Properties predicted by machine learning

BaAuTa4 in Cmcm was studied in ML-r²SCAN, where its reflectance (550 nm) equals 51 %.
Within ML-r2SCAN+U, calcium iron thorium oxide (Ca2FeThO6) in I4/mmm, No. 139 is found to have an interband ε2 (2 eV) of 1.0.